A fitted model's guesses for known or invented materials (not first-principles results):

Within ML-r²SCAN, CdCsKSn (P2$_{1}$/m) is found to have a mean electron mass of 0.66 electron masses.

CoCs$_{2}$O$_{4}$Pt (Pna2$_{1}$) was studied in ML-r2SCAN+U, where its mean electron mass equals 19.2 electron masses.